Learned estimates of DFT results for known or invented materials (not first-principles results)

[ML-r2SCAN+rVV10] hexagonal magnesium diboride (10-11)/rhombohedral boron subarsenide (01-12) interface (remark: this method failed a lab check): work of separation per unit area = 3.07 J/m²
[ML-r2SCAN with HSE06 band edges] In3AsO4 (P6_3, #173), H(i) (remark: further charges may be stable): (+/0) donor level above the valence band = 0.68 eV
[ML-DFT-HSE06] Cs3Ca2(SeO4)2Cl3 (C2/m, #12): estimated band gap = 5.95 eV
[ML-DFT-r2SCAN] amorphous hafnium oxide/crystalline Mo3Ir interface (remark: a learned potential made the glass; this method failed a lab check): WF_eff = 4.14 eV
[ML-DFT-r2SCAN] BiMg2O2(AsO4) (Pnma, #62) (remark: without LO-TO splitting): top zone-centre optical mode = 909 cm-1
[ML-r2SCAN, without spin-orbit coupling, over all directions] Ca3SiN3H (C2/c, #15): me* = 1.47 m_e
[ML-DFT-r2SCAN] amorphous Ge66Al18Co9Y7 oxide (remark: a learned potential made the glass): estimated energy gap including band tails = 3.50 eV
[ML-HSE06 with spin–orbit coupling] In0.1875Al0.8125As0.625Sb0.375/Al0.4375In0.5625As heterostructure, coherently strained to (001)-oriented InAs (remark: this method failed a lab check): ΔEc (In0.5625Al0.4375As relative to In0.1875Al0.8125As0.625Sb0.375) = -0.58 eV